Calculated results with some random noise added

approximate DFT-HSE06 run on MgO, Na_{Mg}-Ti_{Mg} pair finished: binding energy (energy released on pairing) for Fermi level in the middle of the gap = 0.69 eV
approximate DFT-HSE06 run on polar orthorhombic HfO₂ (space group Pca2₁), C_{O}-Mg_{Hf} pair (remark: C_O–Mg_Hf(-2) has rearranged away from the named sites; the host may rearrange around C_O–Mg_Hf(-2)) finished: trap level E_t − E_v (−4/−2) = 4.11 eV
approximate DFT-HSE06 run on wurtzite BeO, B_{Be}-Hᵢ pair finished: binding energy (energy released on pairing) for B_{Be}• + Hᵢ′ → (B_{Be}–Hᵢ)× = 1.29 eV
approximate DFT-HSE06 run on beta-Ga₂O₃, Zr_{Ga}-V_{O} pair (remark: Zr_Ga–v_O(+3) has rearranged away from the named sites) finished: trap depth E_c − E_t (+1/+3) = 1.43 eV